ML estimates for known or invented materials (not calculations).

a-Si–La–Ta–O (14.2 at.% Si, 13.8 at.% La, 6.6 at.% Ta and 65.5 at.% O) by an ML model of a learned potential → ρ 5.17 g/cc